Approximate values from a learned model for real and hypothetical materials (not simulated directly).

Q: What does ML-r2SCAN meta-GGA give for LiGeSbF$_{6}$ (01-12) (space group R-3, #148) (from the bulk band edges)?
A: The E$_{vac}$ − E$_{VBM}$ is 6.85 eV.

Q: What does ML-r2SCAN meta-GGA give for amorphous Mo–Ta–Si (67 at.% Mo, 27 at.% Ta and 6 at.% Si) (remark: a learned potential made the glass)?
A: The ΔE$_{form}$ is 0.17 eV/atom.